BaF$_3$ in R$\bar{3}$ by ML-r2SCAN+U (remark: without LO-TO splitting) => top optical phonon 405 cm⁻¹
SrSi$_4$O$_9$ in P321 by ML-r2SCAN meta-GGA (remark: without LO-TO splitting) => top optical phonon 1130 cm⁻¹
NiW$_7$ in Im$\bar{3}$m by ML-r2SCAN meta-GGA (remark: without LO-TO splitting) => top optical phonon 250 cm⁻¹
CaMgCdTe$_3$ in Cc by ML-r2SCAN+rVV10 (remark: without LO-TO splitting) => top optical phonon 258 cm⁻¹
Al2S2(TeS3) in P2 by ML-r2SCAN meta-GGA (remark: without LO-TO splitting) => top optical phonon 501 cm⁻¹
BaLa2Ti3O10 in Cmcm by ML-r2SCAN meta-GGA (remark: without LO-TO splitting) => top optical phonon 857 cm⁻¹
ThZrTe$_6$ in Pm by ML-HSE06+D3 (remark: without LO-TO splitting) => top optical phonon 218 cm⁻¹
BaPdO$_3$ in P6$_3$cm by ML-r2SCAN meta-GGA (remark: without LO-TO splitting) => top optical phonon 607 cm⁻¹
TaInNi$_2$Te$_2$ in P$\bar{4}$2m by ML-r2SCAN meta-GGA (remark: without LO-TO splitting) => top optical phonon 241 cm⁻¹
YInGe$_3$ in Cmmm by ML-r2SCAN meta-GGA (remark: without LO-TO splitting) => top optical phonon 248 cm⁻¹
Ba$_2$CaSeO$_6$ in P$\bar{1}$ by ML-r2SCAN meta-GGA (remark: without LO-TO splitting) => top optical phonon 749 cm⁻¹
C8H9F8N4CoSb in P4/nmm by ML-r2SCAN+rVV10 (remark: without LO-TO splitting) => top optical phonon 3455 cm⁻¹